ML estimates for real and hypothetical materials (not calculations):

Calculations on LaSi₂N₃ (#9) with ML-r2SCAN yield an atomisation energy per atom of 5.95 eV per atom. With ML-r²SCAN+rVV10, we obtain for Mo₂Co₃Ga (#194) an atomisation energy per atom of 5.01 eV per atom. Calculations on C9H3F5O2 (P-1) with ML-r²SCAN+rVV10 yield an atomisation energy per atom of 5.30 eV per atom. Calculations on In₄Bi₂Pd₉S₁₈ (#146) with ML-r2SCAN yield an atomisation energy per atom of 3.68 eV per atom. With ML-r2SCAN, we obtain for Y6AlZn5 (Cmmm) an atomisation energy per atom of 3.35 eV per atom. Calculations on Hf₅Co₂Te₂ (#63) with ML-r2SCAN yield an atomisation energy per atom of 5.64 eV per atom. Calculations on Na₂LaInSe₄ (#13) with ML-r2SCAN yield an atomisation energy per atom of 3.80 eV per atom. Calculations on LaBaGa₂Al₂ (#164) with ML-r2SCAN yield an atomisation energy per atom of 3.67 eV per atom. Calculations on Tl₃PaPu₂Se₆ (#12) with ML-r²SCAN+rVV10 yield an atomisation energy per atom of 4.46 eV per atom. With ML-r2SCAN, we obtain for CsNi₄As₂ (#166) an atomisation energy per atom of 3.87 eV per atom. With ML-r2SCAN, we obtain for BaPrAlTiO6 (P21/m) an atomisation energy per atom of 6.62 eV per atom. With ML-r²SCAN+rVV10, we obtain for AgInHfTe₃ (#11) an atomisation energy per atom of 3.90 eV per atom. Calculations on TlAg₂P₄ (#74) with ML-r²SCAN+rVV10 yield an atomisation energy per atom of 3.16 eV per atom. Calculations on Cs4Zn2Si2RuAu4 (R-3m) with ML-r2SCAN yield an atomisation energy per atom of 2.86 eV per atom. Calculations on KSr2W2ReO12 (C2/c) with ML-r2SCAN yield an atomisation energy per atom of 6.01 eV per atom. With ML-r2SCAN, we obtain for Mn₂Cu₂Sn₃ (#62) an atomisation energy per atom of 3.42 eV per atom.